Surrogate-model predictions

We ran estimated HSE06 on a C–Cl defect pair (Cᵢ–Clᵢ) in MgO (magnesium oxide) (remark: shallow levels aren't counted) and found that its ε(1-/2-) − Ev is 5.45 eV.
When a H–N defect pair (Hᵢ–Nᵢ) in HfO₄Si [I4₁/amd, No. 141] is calculated with surrogate HSE06, the association energy ((Hᵢ-Nᵢ)[0] formed from Hᵢ[1+] + Nᵢ[1-], > 0 is attractive) is 1.84 eV.
We ran estimated r2SCAN on Vac_B-mediated Zr_B diffusion in zinc-blende AsB [F4̄3m, No. 216] (2- charge state) and found that its migration barrier is 3.73 eV.
When interstitial Cu next to interstitial Li in monoclinic HfO2 [P21/c] is calculated with ML-predicted HSE06 (remark: shallow levels aren't counted), the ε(2+/0) − Ev is 4.52 eV.
When a Se–K defect pair (Se_C–Kᵢ) in cubic diamond (C) is calculated with surrogate HSE06 (remark: shallow levels aren't counted), the ε(1+/0) − Ev is 4.74 eV.
We ran estimated HSE06 on a Mn–P defect pair (Mn_W–P_Se) in 2H-Se₂W and found that its association energy (Fermi energy at mid-gap, > 0 is attractive) is 0.35 eV.
When an O–Cu defect pair (O_As–Cuᵢ) in CuAu-I ordered In₀.₅Ga₀.₅As [P4̄m2, No. 115] (ordered alloy phase) is calculated with ML-HSE06 (remark: shallow levels aren't counted), the ε(2+/0) − Ev is 0.43 eV.
When an In–P defect pair (In_Ge–P_Ge) in alpha-quartz GeO₂ is calculated with ML-predicted HSE06, the association energy (neutral pair from neutral constituents, > 0 is attractive) is 5.42 eV.
We ran surrogate HSE06 on an As–Be defect pair (As_N–Be_Si) in β-N₄Si₃ and found that its association energy ((As_N-Be_Si)[3+] formed from As_N[2+] + Be_Si[0] + h⁺, > 0 is attractive) is 5.38 eV.
We ran surrogate HSE06 on Vac_Si-mediated O_Si diffusion in 3C-CSi [F4̄3m, No. 216] (1+ charge state) and found that its migration barrier is 7.18 eV.
We ran surrogate r2SCAN on F interstitial migration in ZnSe (zinc selenide) (1+ charge state) and found that its migration barrier is 1 eV.
When a C–Ge defect pair (C_O–Ge_Ga) in beta-Ga₂O₃ is calculated with ML-HSE06, the association energy ((C_O-Ge_Ga)[0] formed from C_O[1-] + Ge_Ga[1+], > 0 is attractive) is 0.9 eV.
When a Ca–Si defect pair (Ca_In–Si_In) in cubic In₂O₃ is calculated with ML-estimated HSE06 (remark: shallow levels aren't counted), the ε(2+/1+) − Ev is 0.36 eV.
We ran ML-predicted r2SCAN on Al interstitial migration in ZnTe (zinc telluride) (3+ charge state) and found that its migration barrier is 1.13 eV.
When a Mn–Li defect pair (Mn_Zn–Liᵢ) in InGaZnO₄ (indium gallium zinc oxide) [P2/m, No. 10] (ordered alloy phase) is calculated with ML-predicted HSE06, the association energy ((Mn_Zn-Liᵢ)[1+] formed from Mn_Zn[0] + Liᵢ[1+], > 0 is attractive) is 0.01 eV.
When P interstitial migration in corundum Al₂O₃ [R3̄c, No. 167] (1+ charge state) is calculated with ML-HSE06, the migration barrier is 1.9 eV.
We ran ML-predicted r2SCAN on Zn interstitial migration in monoclinic O₂Zr [P2₁/c, No. 14] (2+ charge state) and found that its migration barrier is 2.26 eV.
When Cl on Te's site next to F on Te's site in zinc-blende CdTe [F-43m] is calculated with estimated HSE06 (remark: shallow levels aren't counted), the ε(2+/0) − Ev is 1.21 eV.
When In interstitial migration in zircon-type O₄SiZr [I4₁/amd, No. 141] (1+ charge state) is calculated with ML-predicted HSE06, the migration barrier is 0.19 eV.
When a Fe–Cl defect pair (Fe_Ga–Clᵢ) in GaAs (gallium arsenide) is calculated with ML-HSE06, the association energy ((Fe_Ga-Clᵢ)[1-] formed from Fe_Ga[1-] + Clᵢ[0], > 0 is attractive) is 0.55 eV.
When Ta on Si's site next to interstitial Fe in zinc-blende SiGe [F-43m] (an ordered alloy) is calculated with estimated HSE06 (remark: shallow levels aren't counted), the ε(0/1-) − Ev is 1.07 eV.
We ran ML-HSE06 on a Cl–Si defect pair (Cl_N–Si_B) in BN [F4̄3m, No. 216] and found that its association energy (neutral pair from neutral constituents, > 0 is attractive) is 1.85 eV.
We ran surrogate HSE06 on a vacancy–Cu defect pair (Vac_Be–Cuᵢ) in bromellite (BeO) and found that its association energy ((Vac_Be-Cuᵢ)[2+] formed from Vac_Be[0] + Cuᵢ[2+], > 0 is attractive) is 2.6 eV.
We ran ML-HSE06 on a La–O defect pair (La_Mo–Oᵢ) in molybdenite (MoS₂) [P6₃/mmc, No. 194] (remark: shallow levels aren't counted) and found that its ε(1+/0) − Ev is 0.2 eV.